Approximate values from a learned model for known or invented materials (not first-principles results).

orthorhombic C7H6NNaO3S2 (P212121, no. 19); ML-r2SCAN+rVV10; effective mass of electrons 6.5 mₑ
rhombohedral AgGa(CO3)2 (R-3, no. 148); ML-r2SCAN+rVV10; bulk modulus K 106 GPa